Machine-learning estimates, not calculations

estimated r2SCAN+rVV10 run on Nb(110) on VB(101) (CrB structure) (remark: this method has passed no lab check, and failed one on pairs that react) finished: work of separation W_sep = 4.7 J/m^2
estimated r2SCAN+rVV10 run on L12 trinickel silicide (100) deposited on wolframite indium niobate (11-1) (remark: this method failed a lab check: work of separation) finished: work of separation W_sep = 2 J/m^2
estimated r2SCAN+rVV10 run on Pm-3n V3Si(110) on R-3m AgScO2(01-12) (remark: this method failed a lab check: work of separation) finished: work of separation W_sep = 3 J/m^2
estimated r2SCAN+rVV10 run on tetragonal Mo3B2(100) deposited on L21 Co2FeAl(110) finished: work of separation W_sep = 4.5 J/m^2
estimated r2SCAN+rVV10 run on cubic FeCo(110) deposited on hexagonal LaZn5(11-21) finished: work of separation W_sep = 3.1 J/m^2
estimated r2SCAN+rVV10 run on tetragonal Ti4O5(101) deposited on hexagonal vanadium aluminum carbide (0001) finished: work of separation W_sep = 4 J/m^2
estimated r2SCAN+rVV10 run on cubic iron rhodium (100) deposited on rhombohedral Sb2Te2Se(0001) (remark: this method failed a lab check: work of separation) finished: work of separation W_sep = 1.8 J/m^2
estimated r2SCAN+rVV10 run on hexagonal niobium nitride (10-11) deposited on orthorhombic germanium selenide (100) (remark: this method failed a lab check: work of separation) finished: work of separation W_sep = 2.4 J/m^2